{"formula": "ZrTiSiO6", "sg": "P321, trigonal", "xc": "ML-PBEsol", "bulk modulus K [GPa]": 219}
{"formula": "Ir3Si(001) on top of lithium oxide (111)", "xc": "ML-r2SCAN+rVV10 with HSE06 band edges", "remark": "this method failed a lab check", "n-type SBH [eV]": 3.97}
{"formula": "Bi2Co4O9", "sg": "Pbam", "xc": "ML-PBEsol+U", "static εr": 14.1}
{"formula": "YCuO2", "sg": "R-3m, rhombohedral", "case": "Co at the Cu position", "xc": "ML-r2SCAN with HSE06 band edges", "remark": "further charges may be stable", "(-1/0) thermodynamic transition level above the valence band edge [eV]": 2.92}
{"formula": "Nb3Mo3AlSi", "sg": "R3, rhombohedral", "case": "(10-11)-oriented surface", "xc": "ML-BEEF-vdW, on RPBE's structures", "H adsorption energy (BEEF-vdW) [eV]": -0.86}
{"formula": "crystalline TlTa/a-ZrO2", "xc": "ML-r2SCAN", "remark": "a learned potential made the glass", "work per unit area to separate the interface without relaxation [J m⁻²]": 1.68}
{"formula": "Ba2Na6Hf3Ni3O20", "sg": "P2_1/c, monoclinic", "xc": "ML-HSE06", "clamped-ion dielectric permittivity ε(∞)": 4.69}
{"formula": "MgCdZnO3", "sg": "Cmc2_1, orthorhombic", "xc": "ML-r2SCAN", "clamped-ion dielectric permittivity ε(∞)": 3.98}